Estimates, from a fitted model

For each compound: ML-estimated lattice constant a [Angstrom]; ML-estimated thermal conductivity [W/m·K]; ML-estimated bulk modulus [GPa]
Ba(TaO$_{3}$)$_{2}$ (P-31m, No. 162) = 5.896 3.05 101
YTi (P63/mmc) = 3.283 14.2 60
Nd$_{2}$Si$_{1.6}$C$_{0.4}$O$_{7}$ (P4$_{1}$, No. 76) = 8.85 1.37 125
TiSRh (P63/mmc) = 4.510 5.9 154
PtNiZn (P-62m, No. 189) = 3.839 40.3 188
Zn$_{2}$BSb$_{2}$H$_{8}$C$_{4}$O$_{3}$ (P321, No. 150) = 9.15 1.79 18.3
Y$_{0.7}$Sm$_{0.3}$B$_{6}$ (Pm-3m, No. 221) = 4.405 40.9 167
Ba$_{0.1}$La$_{0.9}$B$_{6}$ (Pm-3m, No. 221) = 4.429 88 170
PtAl$_{12}$ (Im-3, No. 204) = 7.63 52 90
Na$_{3}$AlBr$_{6}$ (P-31c, No. 163) = 9.85 0.56 16.7
Li$_{2}$ZnSnO$_{4}$ (Fm-3m, No. 225) = 5.429 4.07 114
Zr$_{6}$CoCu$_{3}$N$_{6}$ (P-31m, No. 162) = 4.600 13.4 198
RbSnSb (P63mc) = 4.529 1.24 24.5
KCoS$_{2}$ (R-3m, No. 166) = 3.779 4.20 49.8
YbPPd4 (F-43m) = 6.47 15.5 154
NiCrSi$_{4}$ (P6/mmm, No. 191) = 3.928 18.1 156